Estimates, from a fitted model

For each compound: ML-estimated formation enthalpy [eV/atom]; ML-estimated thermal conductivity [W/(m K)]; ML-estimated bulk modulus K [GPa]
Hg5Tb3 (space group #191): -0.56 15 71
MnCd2TeSe2: -0.66 1.2 46
LuK2RbBr6: -2.11 0.73 14
K3Ge3Sb11P9: -0.15 1.5 26
Rh0.84Ru0.036Ni0.024Os0.1 (space group Fm-3m): 0.02 66 270
EuIr2: -0.58 11 170
InCu4Hf: -0.23 19 130
As0.14P0.86: -0.03 12 28
Bi5Nd3S12: -1.09 0.71 55
Mo3Tm2Se6O30: -1.48 2.0 38
C6Cl4N2: 0.17 3.3 9
Sn3Bi2Te6: -0.30 0.62 35
Na6Pb2Se7: -0.84 0.71 22
SnNa8Se6: -1.12 1.1 24
BiYb: -0.92 7.0 56
SnIn2S5: -0.65 1.6 47